Approximate values from a learned model for possibly hypothetical materials.

Task: estimate the ML-r²SCAN result for Ta12FeCo2Si [R3m].
Answer: absorption of a small sphere in water (400 to 700 nm) 11 μm²/μm³

Task: estimate the ML-r²SCAN result for Y2Sc2Al6PdAu [R3m].
Answer: interband ε2 (1.5 eV) 24

Task: estimate the ML-r2SCAN+rVV10 result for the rubidium yttrium selenide RbYSe4 [P4/nbm].
Answer: cohesive energy 4.1 eV/atom

Task: estimate the ML-r2SCAN+U and PBEsol+U result for CaFeSbO6 [P312].
Answer: largest shear thickness coupling k2 1 %

Q: What does ML-r²SCAN give for the cesium europium chromium oxide CsEuCr2O8 [P-3m1]?
A: The density is 3.6 g/cm³.

Q: What does ML-r2SCAN + SOC give for CdPdCl6 [R-3m]?
A: The valence spin splitting coefficient α is 0.000 eV Å.

Task: estimate the ML-r²SCAN result for Ba3Nb5O14N [Cm].
Answer: largest shear d 31 pC/N

Q: What does ML-r²SCAN give for intermetallic NbWMoMn [F-43m]?
A: The net magnetic moment is 0.00 μB per atom.